Surrogate-model predictions

P6/mmm TaB2(10-11) on Pm-3m TiRe(110) by ML-estimated r2SCAN+rVV10 → work of separation 5.06 J/m²
NdPt₂ (111) [Fd3̄m]/lithium cobalt oxide (0001) [R3̄m] stack by ML-estimated r2SCAN+rVV10 (remark: this method failed a lab check: work of separation) → work of separation 2.42 J/m²
cesium hexafluorogermanate (111) [Fm3̄m]/zinc orthostannate (101) [Imma] [spinel (111)] stack by ML-estimated r2SCAN+rVV10 → work of separation 0.69 J/m²
Al(111) on Ta-ended Ta2AlC(0001) (211 MAX structure) by ML-estimated r2SCAN+rVV10 (remark: this method has passed no lab check, and failed one on pairs that react) → work of separation 3.96 J/m²